Surrogate-model predictions

ML-predicted r²SCAN+rVV10 gives NbAu<sub>2</sub>(10-10) with a HfRu(110) overlayer an ideal work of separation (W<sub>sep</sub>) of 5 J m⁻².